crystal; symmetry; functional; estimated smallest direct gap [eV]
molybdenum trisulphide; P21/c; ML-r2SCANh; 1.54
HgZn2S3; Fdd2; ML-r2SCANh; 2.11